## Al0.3125Ga0.6875As0.5P0.5/Zn0.625Cd0.375Se on GaAs(001)
ML-HSE06+SOC results
remark: this method failed a lab check
VBO (Al₀.₃₁₂₅Ga₀.₆₈₇₅As₀.₅P₀.₅ relative to Zn₀.₆₂₅Cd₀.₃₇₅Se): 0.48 eV

## interface of gallium nitride with CdₓZn₁₋ₓO (x = 0.25), (0001) orientation, at the in-plane lattice constant of GaN
ML-HSE06+SOC results
remark: this method failed a lab check
VBO (GaN relative to Cd₀.₂₅Zn₀.₇₅O): -0.22 eV

## interface of InₓGa₁₋ₓAs (x = 0.0625) with In₀.₁₈₇₅Al₀.₀₆₂₅Ga₀.₇₅As₀.₃₇₅P₀.₆₂₅, (001) orientation, at the in-plane lattice constant of GaAs
ML-HSE06+SOC results
remark: this method failed a lab check
VBO (In₀.₀₆₂₅Ga₀.₉₃₇₅As relative to In₀.₁₈₇₅Al₀.₀₆₂₅Ga₀.₇₅As₀.₃₇₅P₀.₆₂₅): 0.29 eV

## In0.6875Al0.3125As/Al0.9375Ga0.0625Sb on In0.1875Ga0.8125Sb(001)
ML-HSE06+SOC results
remark: this method failed a lab check
VBO (In₀.₆₈₇₅Al₀.₃₁₂₅As relative to Al₀.₉₃₇₅Ga₀.₀₆₂₅Sb): -0.17 eV

## interface of InₓGa₁₋ₓAs (x = 0.9375) with Al₀.₂₅Ga₀.₇₅As₀.₆₂₅Sb₀.₃₇₅, (001) orientation, at the in-plane lattice constant of AlAs₀.₃₇₅Sb₀.₆₂₅
ML-HSE06+SOC results
remark: this method failed a lab check
VBO (In₀.₉₃₇₅Ga₀.₀₆₂₅As relative to Al₀.₂₅Ga₀.₇₅As₀.₆₂₅Sb₀.₃₇₅): -0.23 eV

## interface of germanium with AlAs₀.₄₃₇₅P₀.₅Sb₀.₀₆₂₅, (001) orientation, at the in-plane lattice constant of Si₀.₇₅Ge₀.₂₅
ML-HSE06+SOC results
remark: this method failed a lab check
VBO (Ge relative to AlAs₀.₄₃₇₅P₀.₅Sb₀.₀₆₂₅): 1.27 eV

## interface of In₀.₁₂₅Al₀.₈₇₅As₀.₃₇₅P₀.₆₂₅ with In₀.₃₁₂₅Al₀.₁₈₇₅Ga₀.₅As, (001) orientation, at the in-plane lattice constant of AlAs₀.₅₆₂₅Sb₀.₄₃₇₅
ML-HSE06+SOC results
remark: this method failed a lab check
VBO (In₀.₁₂₅Al₀.₈₇₅As₀.₃₇₅P₀.₆₂₅ relative to In₀.₃₁₂₅Al₀.₁₈₇₅Ga₀.₅As): -0.45 eV

## ZnO/InN on AlN(0001)
ML-HSE06+SOC results
remark: this method failed a lab check
VBO (ZnO relative to InN): -0.72 eV